Surrogate-model predictions

crystal, theory, remark, work of separation [J/m2]
Fd-3m LaNi2(110) on Fm-3m Co(111), surrogate r2SCAN+rVV10, -, 3.29
cubic ThN (100) on top of cubic SrZrO3 (100), surrogate r2SCAN+rVV10, this method failed a lab check: work of separation, 1.66
TiSi2-type RuAl2 (001) on top of hexagonal MoTe2 (0001), surrogate r2SCAN+rVV10, -, 0.76
cubic TiIr3 (111) on top of rhombohedral KLaTe2 (0001), surrogate r2SCAN+rVV10, this method failed a lab check: work of separation, 0.42